A fitted model's guesses for possibly hypothetical materials

[ML-r²SCAN+rVV10] In₆Si₃Ir₂S₁₀ [Cc], (010) facet, from the bulk band edges: ionization energy = 5.1 eV
[ML-r²SCAN+rVV10] CsInCl₂F₂ [P4/mmm]: mean electron effective mass = 0.5 m_e
[ML-r2SCAN meta-GGA] GaPtSi (gallium platinum silicide) [Pnma], (210) facet: adsorption energy of F by r2SCAN = -1.3 eV
[ML-r2SCAN meta-GGA] crystalline WPt/amorphous HfO₂ stack (remark: a learned potential made the glass): unrelaxed work of separation = 2.9 J/m²